Estimates from a network trained on simulations for materials that may not exist.

Formula; Symmetry; System; Functional; Remark; Result
amorphous P77Ta16Ni7; -; -; ML-DFT (r2SCAN); a learned potential made the glass; formation energy -0.23 eV/atom
(0 0 1) tetragonal TmPt6Bi surface; P4/mmm, no. 123; -; ML-DFT (r2SCAN); -; surface energy 1.17 J/m²
(0 0 1) tetragonal Ba2ZrMoF12 surface; P4/mmm, no. 123; -; ML-r²SCAN+U+rVV10; -; ionization potential 6.70 eV
Fd-3m TiW(110) [bcc (110)] on R3m InGaZnO4(11-20); -; -; ML-r²SCAN+rVV10; this method failed a lab check; work of separation 3.15 J/m²
orthorhombic Sc6Y2Rh; Immm, no. 71; -; ML-DFT (r2SCAN); -; bulk modulus 57 GPa
PbSnO3/LaAlO3 on SrTiO3(001); -; -; an ML model of a dielectric-dependent hybrid with spin–orbit coupling; this method failed a lab check; electron barrier from the first layer into the second 1.67 eV
cobalt aluminide (110) on a FeB-structured hafnium monosilicide (210) substrate; -; -; ML-r²SCAN+rVV10; this method failed a lab check; work of separation 3.26 J/m²
Mg2Bi2SeO7; P31m; -; ML-DFT (r2SCAN); -; mean electron effective mass 0.66 electron masses
gold (100) (Fm-3m) grown on Hf5Si3 (0001) (P63/mcm); -; -; ML-r²SCAN+rVV10; this method failed a lab check; work of separation 4.03 J/m²
β-Al1.25In0.25Ga0.5O3/β-Al1.25In0.5Ga0.25O3 on β-Ga2O3(−201); -; -; an ML model of a dielectric-dependent hybrid with spin–orbit coupling; this method failed a lab check; hole barrier from the first layer into the second -0.25 eV
(0 0 1) orthorhombic Rh2ZrO5 surface; Cmcm, no. 63; from the bulk band edges; ML-DFT (r2SCAN); -; ionization potential 4.90 eV
interface of In0.625Al0.375As with indium arsenide on a (110) InAs substrate; -; -; ML-HSE06 with spin–orbit coupling; this method failed a lab check; hole barrier from the first layer into the second -0.09 eV
monoclinic BaSr4O5; C2/m, no. 12; -; ML-r²SCANh; without LO-TO splitting; highest zone-center phonon frequency 418 cm⁻¹
Fm-3m Au(111) on P-4m2 Ga2AsP(100) [zincblende (110)]; -; -; ML-r²SCAN+rVV10; this method failed a lab check; work of separation 1.37 J/m²
(10-12) hexagonal BaSi3 surface; P63/mmc, no. 194; -; ML-DFT (r2SCAN); -; surface energy 0.49 J/m²
C14H6N6Se; P-1; -; ML-DFT (r2SCAN); -; electronic permittivity by r2SCAN 3.82
Se91Si9 glass; -; -; ML-hybrid DFT (HSE06); a learned potential made the glass; predicted gap without tail states 2.34 eV
tetragonal HfPdAu; I4mm, no. 107; -; ML-DFT (r2SCAN); -; bulk modulus 177 GPa
monoclinic Rb2YGaSi4O12; C2/c, no. 15; -; ML-DFT (r2SCAN); -; hole mass 7.9 m_e
C2/m CoGe(001) on R-3m CdCl2(0001); -; -; ML-r²SCAN+rVV10; this method failed a lab check; work of separation 0.49 J/m²
La5Mg9Sc6Ru5; Pnma; -; ML-DFT (r2SCAN); -; shear modulus 23.1 GPa
SiSb2Te4 in bilayer form; -; -; ML-r²SCAN+rVV10; this method failed a lab check; work of separation 0.329 J/m²
amorphous Ba0.7Sc0.3O1.15 on monolayer WSe2; -; -; ML-r²SCAN with hybrid band edges; "a learned potential made the glass; this method failed a lab check"; electron barrier 2.76 eV
(0 0 1) triclinic CaSiAs2S6 surface; P1, no. 1; from the bulk band edges; ML-hybrid DFT (HSE06); -; ionization potential 6.57 eV
Al69Ge14Se13S4 glass; -; -; ML-DFT (r2SCAN); a learned potential made the glass; static dielectric constant 14.2
orthorhombic barium zincate (BaZnO2); Pnma, no. 62; -; ML-r²SCANh; -; electronic permittivity 3.79
(1 1 0) tetragonal Er3Al3Si3O13 surface; P41, no. 76; -; ML-DFT (r2SCAN); 4f levels left out; ionization potential 4.62 eV
iridium (001) on a C40-structured tantalum disilicide (0001) substrate; -; -; ML-r²SCAN+rVV10; this method failed a lab check; work of separation 5.92 J/m²
gallium (010) on a scheelite-structured strontium molybdate (112) substrate; -; -; ML-r²SCAN+rVV10; this method failed a lab check; work of separation 0.64 J/m²
triclinic Hf2ZrO6; P1, no. 1; T/K = 300; ML-r²SCAN+U; -; isotopically pure lattice thermal conductivity 8.5 W/(m K)
orthorhombic Al2AsP; Pmn21, no. 31; -; ML-DFT (r2SCAN); -; mean lattice thermal conductivity with one isotope of each element at 300 K by the Boltzmann equation in r2SCAN 54 W/(m K)
c-BN (001)–Hf2Ni interface; -; -; ML-DFT (r2SCAN); -; interface energy 2.48 J/m²